Estimates, from a fitted model

# ML-estimated bandgap [eV]; ML-estimated thermal conductivity [W m⁻¹ K⁻¹]; ML-estimated zero-frequency dielectric constant; ML-estimated rigidity [GPa]; ML-estimated volume modulus [GPa]
Si3Ag10GeO13 (P-1, #2) 2.1 1.11 9.1 20 90
ordered TlTe0.5Se1.5 1.1 0.438 35.6 11 21
Tb6SrNa2SiS13 2.8 1.01 16.5 33 66
Zn4Ge2Cl3 2.3 1.72 12.9 15 31
K1.25Tl0.75B2S7 2.7 1.05 9.2 10 19
Mn0.3Cd0.7In2Se4 1.6 1.52 11.7 16 39
Mn0.6Zn0.4Ga2Se4 2.4 1.93 10.2 22 47
KB4.85In0.15PbO9 3.2 2.38 10.2 29 48